* NiMgO2 (Pna2_1, no. 33): ML-r2SCAN static dielectric constant κ 7.4
* hafnium lutetium silicon oxynitride glass (Hf0.8Lu0.15Si0.05O0.77N0.77): ML-r2SCAN+rVV10 (remark: a learned potential made the glass) density ρ 9.74 g/cc
* Fe0.7B0.21Ta0.05Nb0.04 glass: ML-r2SCAN (remark: a learned potential made the glass; the modulus is about 15% above a fully relaxed glass's) tensile modulus 176 GPa
* Ir(100)–1L-SnO interface: ML-r2SCAN+rVV10 with HSE06 band edges (remark: this method failed a lab check) φ_Bn 2.09 eV
* Al4RhRa (Cmcm, no. 63): ML-r2SCAN estimated E_gap 0.00 eV
* CaSb2O21As6 (C2/m, no. 12): ML-HSE06 estimated E_gap 3.88 eV
* NbAs(001) contact on AgB5Se8(001) [P-42m]: ML-r2SCAN+rVV10 with HSE06 band edges (remark: this method failed a lab check) φ_Bn 1.27 eV
* N0.69Ta0.31 glass: ML-r2SCAN (remark: a learned potential made the glass) density ρ 8.95 g/cc
* Ti0.42Al0.4Si0.18O1.8 glass: ML-r2SCAN with HSE06's shift (remark: a learned potential made the glass; this method failed a lab check) estimated Tauc band gap 4.30 eV
* SrBi2Ta2O9(100) deposited on SrS(100): ML-r2SCAN+rVV10 with HSE06 band edges valence band step from SrS to SrBi2Ta2O9 -1.19 eV
* FeO2H (P1, no. 1), niobium incorporated on the hydrogen sublattice: ML-r2SCAN with HSE06 band edges (remark: further charges may be stable) (+/0) donor level above the valence band 2.79 eV
* Rb2HfCl6 (Fm-3m): ML-evGW0 estimated E_gap 7.52 eV
* Cs3K4RbH8Pd4 (P-6c2), K vacancy, in the growth that favours it most: ML-r2SCAN with HSE06 band edges (remark: further charges may be stable) formation energy with the Fermi level at midgap 0.87 eV
* a-Al0.5Ti0.5O1.5N0.17/4H-SiC: ML-r2SCAN with hybrid band edges (remark: a learned potential made the glass; this method failed a lab check) conduction band step from 4H-SiC to Al0.5Ti0.5O1.5N0.17 -0.22 eV
* Cu3La2Sb (Cmcm, no. 63): ML-r2SCAN+rVV10, quasi-harmonic to first order average linear CTE at 300 K (r2SCAN) 13.9 ppm/°C
* C12H6O3 (Aem2): ML-r2SCAN+rVV10 estimated E_gap 2.38 eV